R-3m Ba2NF(10-11) on P212121 BaSiO3(001) by ML-r2SCAN+rVV10 with HSE06 band edges => ΔEc (Ba2NF relative to BaSiO3) -1.0 eV
Cs4CdGa2As4 (I222) by ML-HSE06+D3 => magnetic moment per atom 0.00 Bohr magnetons per atom
amorphous Si0.57Zr0.43O2 by ML-r2SCAN+rVV10 (remark: a learned potential made the glass) => average coordination number of the cations 4.8
Ba2Sr2BeO5 (C2/m) by ML-r2SCAN shifted to the HSE06 gap => optical absorption coefficient for vertical transitions at a wavelength of 589 nm 0 per μm